At the ML-r2SCAN+rVV10 with HSE06 band edges level, the ZnGa₂O₄(111) [Fd3̄m]/SiO₂(101̄0) [P3₂21] heterojunction, coincidence cell 2 shows a VBO (ZnGa₂O₄ relative to SiO₂) of 0.64 eV.

According to ML-HSE06+SOC, the InₓGa₁₋ₓAs (x = 0.8125)/In₀.₃₁₂₅Al₀.₆₈₇₅As₀.₅P₀.₅ interface, strained to In₀.₃₇₅Ga₀.₆₂₅As (001) (remark: this method failed a lab check) has a CBO (In₀.₃₁₂₅Al₀.₆₈₇₅As₀.₅P₀.₅ relative to In₀.₈₁₂₅Ga₀.₁₈₇₅As) of 0.78 eV.

At the ML-r2SCAN meta-GGA level, Ti₃Cu₃Ni₃Te₁₁S₃ (Pmma) shows a formation enthalpy of -0.51 eV per atom.

At the ML-PBEsol+SOC level, Ba₂RhCu (R3m) shows an electron-phonon resistivity at 300 K of 31.9 μΩ·cm.

At the ML-HSE06+SOC level, the AlAs/In₀.₄₃₇₅Al₀.₀₆₂₅Ga₀.₅P interface, strained to InP (001) (remark: this method failed a lab check) shows a CBO (In₀.₄₃₇₅Al₀.₀₆₂₅Ga₀.₅P relative to AlAs) of -0.05 eV.

According to ML-r2SCAN meta-GGA, Al₄SiC₄ (P6₃mc) has an average linear thermal expansion coefficient at 300 K of 4.7 10⁻⁶/K.

At the ML-HSE06 with spin-orbit coupling where it matters, averaged at 300 K level, PbSe2 (Fd-3m) shows an avg. mh* at the HSE06 level of 0.75 m_0.

According to ML-r2SCAN meta-GGA, AgMoPO₄F₂ (P1̄) has a formation enthalpy of -2.11 eV per atom.

According to ML-r2SCAN with HSE06 band edges, Mn on In's site in InVO4 (P2/c) (remark: further charges may be stable) has an E(0/-) - E_VBM of 2.25 eV.

According to ML-r2SCAN+U, FeTe(PO₄)₂ (C222) (T = 300 K) has a phonon thermal conductivity of the isotopically pure crystal of 2.22 W/mK.

According to ML-r2SCAN meta-GGA, C₁₇H₁₇N₃O (P2₁) has a clamped-ion dielectric permittivity ε(∞) of 2.89.

According to ML-r2SCAN on a learned potential's paths, Mg migration by the interstitial mechanism in Mg2ZrO4 (P4122) (charge: 2, path: the easiest) has a diffusion energy barrier of 0.64 eV.

According to ML-r2SCAN meta-GGA, Hf₃Sn on top of a-HfO₂, interfacial oxygen 7 nm⁻² (remark: a learned potential made the glass) has a work of separation with slabs frozen at the interface geometry of 3.37 J/m2.

According to ML-r2SCAN meta-GGA, BaSr₃In₂Cu₄Rh₂ (P1) (remark: without LO-TO splitting) has a top zone-centre optical mode of 212 cm-1.

According to ML-r2SCAN+rVV10, amorphous Si47Ta32Al14Ti7 oxide (remark: a learned potential made the glass) has a material density of 4.19 g/cm3.

At the ML-r2SCAN meta-GGA level, the (110) face of BaTe₃ (P4̄2₁m) (from the bulk band edges) shows an IP of 3.63 eV.

According to ML-r2SCAN meta-GGA, the (110) face of KTlSe₃ (Cmc2₁) (from the bulk band edges) has an IP of 4.45 eV.

At the ML-r2SCAN+rVV10 level, paired Rb-on-P and P-on-Rb antisites in Rb₂Au₂P₂S₆ (C2/m) (charge: 0) shows an energy required to interchange two atoms on nearby lattice sites of 4.33 eV.

At the ML-HSE06 hybrid DFT level, Cr₄Ti₂Au₃S₃ (C2/c) shows an estimated band-gap energy of 0.00 eV.

According to ML-r2SCAN meta-GGA, Ba₂AgAl₇ (P4mm) has a formation enthalpy of -0.28 eV per atom.

At the ML-r2SCAN meta-GGA level, the (0001) face of NiSn (P6₃/mmc) shows a surface energy σ of 1.55 J/m2.

At the ML-r2SCAN+U level, Li2Mn3Si2O8 (P1) shows an estimated band-gap energy of 2.76 eV.

According to ML-r2SCAN meta-GGA, LaSrCl₃ (R3c) has a shear elastic modulus of 10.4 GPa.

According to ML-r2SCAN with hybrid band edges, the a-Hf₀.₈Ge₀.₂O₂/Si interface (remark: a learned potential made the glass; this method failed a lab check) has a conduction band offset (CBO, barrier for electrons) of 1.46 eV.

According to ML-HSE06 with spin-orbit coupling where it matters, over all directions, AgNbS4 (P1) (carriers: electrons) has an electron band mass of 1.00 m_0.

According to ML-r2SCAN+rVV10, MoOS (P3̄m1) (remark: without LO-TO splitting) has a top zone-centre optical mode of 637 cm-1.

According to ML-HSE06 hybrid DFT, Ba₂CaSi₂O₆ (P321) has an estimated band-gap energy of 4.51 eV.

According to ML-HSE06 hybrid DFT, Sr3Ca5Se8 (R-3m) has a clamped-ion dielectric permittivity ε(∞) of 4.85.

According to ML-r2SCAN with HSE06 band edges, Pt on Al's site in GaAlF6 (R-3) (remark: further charges may be stable) has an E(+/0) - E_VBM of 4.41 eV.

According to ML-r2SCAN+rVV10, the Li(100) [Im3̄m]/LiC(112) [Immm] interface (remark: this method failed a lab check) has a work of separation W_sep of 0.68 J/m2.

At the ML-r2SCAN+rVV10 level, Rb₂ZrSe₃ (C2/c) shows an estimated band-gap energy of 1.71 eV.

According to ML-HSE06+SOC, the Ge₁₋ₓSnₓ (x = 0.125)/Si₁₋ₓGeₓ (x = 0.34375) interface, strained to GaAs (110) (remark: this method failed a lab check) has a VBO (Ge₀.₈₇₅Sn₀.₁₂₅ relative to Si₀.₆₅₆₂₅Ge₀.₃₄₃₇₅) of 0.67 eV.